At the ML-r²SCAN level, Mo4PdAg3C2 (P-3m1) shows a magnetic moment per atom of 0.000 Bohr magnetons per atom.
According to ML-HSE06, NaLi2Ta3Ni3O12 (P-1) has a magnetic moment per atom of 0.001 Bohr magnetons per atom.